Within ML-r²SCAN+U and HSE06, F6 Nb1 Ta1 (#2) is found to have a static dielectric constant of 5.43.

Within ML-r²SCAN, LiTa3O8 (C2/c) is found to have a static dielectric constant of 29.7.

Within ML-r²SCAN and HSE06, Cs4FeWO8 (P21/m) is found to have a static dielectric constant of 7.5.

MgAlCoGeO6 (C2) was studied in ML-r²SCAN, where its static dielectric constant equals 9.3.